Predictions of a model fitted to DFT (not calculations):

ML-r2SCAN gives MgSrAlON glass (26.7 at.% Mg, 12.6 at.% Sr, 9.2 at.% Al, 47.8 at.% O and 3.6 at.% N) (remark: a learned potential made the glass) an estimated E_gap (incl. tail states) of 2.8 eV.